Th3C2Cl [P63/mmc], (11-20)-oriented surface by ML-DFT-r2SCAN => work function 2.60 eV
CrGa2 [P4/mmm], (110)-oriented surface by ML-DFT-r2SCAN => work function 4.18 eV